Values estimated by a neural network (not calculations):

Task: estimate the ML-r2SCAN result for amorphous Ge40As8Se34Te18 (remark: a learned potential made the glass).
Answer: static dielectric constant ε_0 18

Task: estimate the ML-r2SCAN result for amorphous B44Si41Ti15 oxynitride with 24% N (remark: a learned potential made the glass).
Answer: static dielectric constant ε_0 5.9

Task: estimate the ML-r2SCAN result for amorphous Nb₂O₅-La₂O₃ (49 mol% La₂O₃, balance Nb₂O₅) (remark: a learned potential made the glass).
Answer: static dielectric constant ε_0 23

Task: estimate the ML-r2SCAN result for amorphous Hf72Al20In8 oxide (remark: a learned potential made the glass).
Answer: static dielectric constant ε_0 17

Q: What does ML-r2SCAN give for amorphous Zr22Se54S24 (remark: a learned potential made the glass)?
A: The static dielectric constant ε_0 is 15.

Q: What does ML-r2SCAN give for amorphous SiO₂/Al₂O₃-doped HfO₂ (12.2 mol% SiO₂ and 10.5 mol% Al₂O₃) (remark: a learned potential made the glass)?
A: The static dielectric constant ε_0 is 15.

Q: What does ML-r2SCAN give for amorphous ZnO-HfO₂-TeO₂ (20 mol% HfO₂ and 5 mol% TeO₂, balance ZnO) (remark: a learned potential made the glass)?
A: The static dielectric constant ε_0 is 15.

Q: What does ML-r2SCAN give for amorphous Ta52Si41Cu7 oxide (remark: a learned potential made the glass)?
A: The static dielectric constant ε_0 is 10.

Q: What does ML-r2SCAN give for amorphous B₂O₃/GeO₂-doped SiO₂ (19 mol% B₂O₃ and 3.6 mol% GeO₂) (remark: a learned potential made the glass)?
A: The static dielectric constant ε_0 is 3.7.

Task: estimate the ML-r2SCAN result for amorphous TiO₂-Al₂O₃-Nb₂O₅ (25.7 mol% Al₂O₃ and 17.1 mol% Nb₂O₅, balance TiO₂) (remark: a learned potential made the glass).
Answer: static dielectric constant ε_0 19

Task: estimate the ML-r2SCAN result for amorphous Zn56Zr24In14Si6 oxide (remark: a learned potential made the glass).
Answer: static dielectric constant ε_0 16

Q: What does ML-r2SCAN give for amorphous Ni66Zn34 oxide (remark: a learned potential made the glass)?
A: The static dielectric constant ε_0 is 13.

Q: What does ML-r2SCAN give for amorphous Zr₀.₅Hf₀.₃₄Ti₀.₁₆O₂ (remark: a learned potential made the glass)?
A: The static dielectric constant ε_0 is 23.

Task: estimate the ML-r2SCAN result for amorphous Li₂O-SiO₂-ZrO₂ (33.3 mol% Li₂O and 9.3 mol% ZrO₂, balance SiO₂) (remark: a learned potential made the glass).
Answer: static dielectric constant ε_0 7.2

Q: What does ML-r2SCAN give for amorphous Ti₀.₇₇W₀.₂₃O₂.₂₃ (remark: a learned potential made the glass)?
A: The static dielectric constant ε_0 is 24.

Q: What does ML-r2SCAN give for amorphous GeO₂-Ta₂O₅-HfO₂ (33.7 mol% HfO₂ and 20.5 mol% Ta₂O₅, balance GeO₂) (remark: a learned potential made the glass)?
A: The static dielectric constant ε_0 is 12.

Task: estimate the ML-r2SCAN result for amorphous Ta₅₄W₄₆ (ρ = 2.952 g/cm³) (remark: a learned potential made the glass).
Answer: static dielectric constant ε_0 17

Task: estimate the ML-r2SCAN result for amorphous Ag₇S₅₂Se₄₁ (remark: a learned potential made the glass).
Answer: static dielectric constant ε_0 10

Task: estimate the ML-r2SCAN result for amorphous Si₀.₅₅Sr₀.₄₅OxNy (N/(N+O) = 0.27) (remark: a learned potential made the glass).
Answer: static dielectric constant ε_0 10

Q: What does ML-r2SCAN give for amorphous Ta₂O₅-Ga₂O₃-La₂O₃ (32 mol% Ga₂O₃ and 20 mol% La₂O₃, balance Ta₂O₅) (remark: a learned potential made the glass)?
A: The static dielectric constant ε_0 is 17.

Task: estimate the ML-r2SCAN result for glassy HfO2-TiO2-ZrO2 (molar ratio 60:21:19) (remark: a learned potential made the glass).
Answer: static dielectric constant ε_0 22

Task: estimate the ML-r2SCAN result for amorphous B₂O₃-Nb₂O₅-SiO₂ (30.5 mol% SiO₂ and 20.3 mol% Nb₂O₅, balance B₂O₃) (remark: a learned potential made the glass).
Answer: static dielectric constant ε_0 6.5

Task: estimate the ML-r2SCAN result for amorphous Ge34P16Te23Se27 (remark: a learned potential made the glass).
Answer: static dielectric constant ε_0 18

Task: estimate the ML-r2SCAN result for amorphous Al₂O₃-TiO₂-Ta₂O₅-SiO₂ (24 mol% TiO₂, 16 mol% SiO₂ and 11.2 mol% Ta₂O₅, balance Al₂O₃) (remark: a learned potential made the glass).
Answer: static dielectric constant ε_0 11